Surrogate-model predictions

Fm-3m TbAs(100) on I-42d AgInS2(110) / ML-r2SCAN+rVV10 (remark: this method failed a lab check: work of separation) / work of separation 0.83 J/m²